Estimated by a model fitted to DFT

A complex of the N_i defect and the F_O substitutional defect at nearest-neighbour separation in rutile GeO2 was studied in ML-HSE06, where its binding energy for E_F pinned at mid-gap equals 0.35 eV. Interstitial Na beside Sb replacing a Si atom in diamond cubic Si (space group Fd-3m) was studied in ML-predicted HSE06 (remark: shallow levels aren't counted), where its transition level above valence band (+2/0) equals 0.98 eV.